# Predictions of a model fitted to DFT for possibly hypothetical materials (not first-principles results)

With ML-r2SCAN+rVV10 with HSE06 band edges, we obtain for R-3m RbTbSe2(0001) on P4mm BaTiO3(110) (remark: 4f levels left out) a valence band lineup (RbTbSe$_2$ measured from BaTiO$_3$) of 3.19 eV.
Calculations on Rh$_2$Th$_5$ (C2/c) with ML-DFT-r2SCAN yield an intrinsic resistivity at 300 K of 149 micro-ohm cm.
With ML-r2SCAN+rVV10 with HSE06 band edges, we obtain for Mg on In's site in InAgTe2 (P-421m) (remark: further charges may be stable) a (0/−) defect level above the top of the valence band of 0.04 eV.
With ML-HSE06 on a learned potential's paths, we obtain for migration of the mercury interstitial in Hg$_{12}$CdV$_3$Se$_{16}$ (P-1) (ion charge: 2, path: the easiest) an activation energy for migration of 0.37 eV.